Estimated by a model fitted to DFT

zircon, ZrSiO4, extra Be atom between lattice sites immediately neighbouring a single Ta atom replacing Si by ML-predicted HSE06 => binding energy for Ta_Si(-3) + Be_i(0) → Ta_Si–Be_i(-3) 1.47 eV
wurtzite GaN [P63mc], complex of one O atom in place of a host N atom and the Sr-on-Ga substitution at nearest-neighbour separation by ML-estimated HSE06 => binding energy (positive if they attract) (Fermi level at the conduction band's bottom) 1.26 eV
diamond-cubic Ge [Fd-3m], Te substituting for Ge paired with a Zr atom occupying a Ge site by ML-estimated HSE06 => binding energy when E_F lies at the conduction band's bottom 0.34 eV
diamond cubic Si [Fd-3m], Cu_i-Mn_i pair by surrogate HSE06 => binding energy at E_F = the conduction band's bottom 0.87 eV
4H-SiC [P63mc], nearest-neighbour pair of the Ga-on-Si substitution and one Na atom in an interstitial position by ML-predicted HSE06 => defect-pair binding energy for Ga_Si(-1) + Na_i(+1) → Ga_Si–Na_i(0) 0.67 eV
monoclinic ZrO2, extra, interstitial F atom beside a Te_O substitution by surrogate HSE06 => binding energy (positive if they attract) (Te_O(0) + F_i(-1) → Te_O–F_i(-1)) 0.71 eV
ferroelectric orthorhombic HfO2, complex of Ti at a Hf site and a Co_i interstitial by surrogate HSE06 => complex binding energy with E_F at the conduction band's bottom -0.06 eV
α-Al2O3, Si on Al's site next to interstitial Cr by estimated HSE06 => energy released by the reaction Si_Al(+1) + Cr_i(-1) → Si_Al–Cr_i(0) 1.69 eV
hexagonal La2O3, complex of Mn at a La site and P in place of one O atom by ML-predicted HSE06 => E_B (neutral) 1.89 eV
cuprite Cu2O, In occupying one Cu site in the first coordination shell of the Be-on-Cu substitution by estimated HSE06 => energy lowering upon pairing, Be_Cu(+1) + In_Cu(0) → Be_Cu–In_Cu(+1) 0.25 eV
C [Fd-3m], chromium substituting for carbon paired with a V_C vacancy by surrogate HSE06 => complex binding energy, Cr_C(0) + v_C(-2) → Cr_C–v_C(-2) 9.55 eV
2H-WS2 [P63/mmc], S vacancy beside Mn in place of one W atom by ML-HSE06 => neutral binding energy 0.4 eV